Neural-network predictions for known or invented materials (not first-principles results).

[ML-r2SCAN meta-GGA] Ba2Ir3CuSn4 (P2/m): ΔH_f (incl. SOC) = -0.44 eV atom⁻¹
[ML-r2SCAN + spin-orbit coupling] LaF3 (P-3c1): CB spin-splitting coefficient α = 0.0000 eV Å